Estimates from a network trained on simulations for real and hypothetical materials.

Task: estimate the ML-r2SCAN result for Pt3HgCd2 (P4/nmm, tetragonal).
Answer: second-order elastic constant C44 53.5 GPa

Task: estimate the ML-r²SCAN+U result for Mn3WO6 (R3).
Answer: second-order elastic constant C44 50.1 GPa

Q: What does ML-r2SCAN give for CaAl2SiO6 (R-3)?
A: The second-order elastic constant C44 is 68.9 GPa.

Task: estimate the ML-r2SCAN result for ZrPdCu2 (P2_1/m, monoclinic).
Answer: second-order elastic constant C44 53.5 GPa

Task: estimate the ML-r2SCAN result for CsSrTa3Bi6S10 (Im-3).
Answer: second-order elastic constant C44 8.6 GPa

Q: What does ML-r2SCAN give for SrMnAsO6 (P312, trigonal)?
A: The second-order elastic constant C44 is 37.0 GPa.

Task: estimate the ML-r2SCAN result for Ba2As3Pd24Pt6Rh4Au3 (P4mm, tetragonal).
Answer: second-order elastic constant C44 50.3 GPa

Task: estimate the ML-r2SCAN result for NbV4Mn (F-43m, cubic).
Answer: second-order elastic constant C44 73.4 GPa